Estimated by a model fitted to DFT

estimated HSE06 run on ferroelectric orthorhombic HfO2, pair made of Nb replacing Hf and Nb replacing Hf (remark: shallow levels aren't counted) finished: (+1/0) defect level above the top of the valence band = 3.8 eV
surrogate HSE06 run on hexagonal GaN, pair made of Li replacing Ga and Nb replacing Ga (remark: shallow levels aren't counted) finished: (0/-1) defect level above the top of the valence band = 3.04 eV
ML-HSE06 run on monoclinic Ga2O3, pair made of Ba replacing Ga and Mg replacing Ga (remark: shallow levels aren't counted) finished: (0/-1) defect level above the top of the valence band = 1.43 eV
ML-predicted HSE06 run on corundum (Al2O3), pair made of Se replacing O and interstitial Li (remark: shallow levels aren't counted) finished: (+2/+1) defect level above the top of the valence band = 1.51 eV
estimated HSE06 run on 2H-MoS2, pair made of Re replacing Mo and interstitial Cr (remark: shallow levels aren't counted) finished: (+2/+1) defect level above the top of the valence band = 0.43 eV
ML-HSE06 run on quartz (SiO2) [P3221, no. 154], pair made of Sn replacing Si and Sr replacing Si (remark: shallow levels aren't counted) finished: (+2/+1) defect level above the top of the valence band = 0.54 eV
ML-estimated HSE06 run on w-AlN, pair made of B replacing Al and interstitial C (remark: shallow levels aren't counted) finished: (+4/+2) defect level above the top of the valence band = 0.61 eV
ML-estimated HSE06 run on monoclinic ZrO2 [P21/c], S on O's site next to Ta on Zr's site (remark: shallow levels aren't counted) finished: (+7/+5) defect level above the top of the valence band = 0.81 eV
ML-estimated HSE06 run on Si2N2O [Cmc21, no. 36], pair made of Zn replacing Si and a Si vacancy (remark: shallow levels aren't counted) finished: (+1/0) defect level above the top of the valence band = 0.83 eV
surrogate HSE06 run on Si-I, pair made of a substitutional Zn atom and interstitial Fe (remark: shallow levels aren't counted) finished: (+1/0) defect level above the top of the valence band = 0.15 eV
ML-HSE06 run on 3C-GaP, pair made of In replacing Ga and interstitial C (remark: shallow levels aren't counted) finished: (-1/-2) defect level above the top of the valence band = 1.82 eV
ML-HSE06 run on CaF2 [Fm-3m], interstitial C next to interstitial F (remark: shallow levels aren't counted) finished: (0/-1) defect level above the top of the valence band = 5.43 eV
surrogate HSE06 run on 4H-SiC [P63mc, no. 186], pair made of Sc replacing Si and Zn replacing C (remark: shallow levels aren't counted) finished: (+1/0) defect level above the top of the valence band = 0.78 eV
surrogate HSE06 run on h-BN [P63/mmc, no. 194], pair made of P replacing N and interstitial Cu (remark: shallow levels aren't counted) finished: (+1/0) defect level above the top of the valence band = 3.7 eV
surrogate HSE06 run on ordered Hf0.5Zr0.5O2 [Pc, no. 7], pair made of As replacing Zr and K replacing Hf, an ordered alloy (remark: shallow levels aren't counted) finished: (-4/-6) defect level above the top of the valence band = 5.2 eV
ML-estimated HSE06 run on α-quartz GeO2, pair made of Ti replacing Ge and a Ge vacancy (remark: shallow levels aren't counted) finished: (-2/-4) defect level above the top of the valence band = 4.72 eV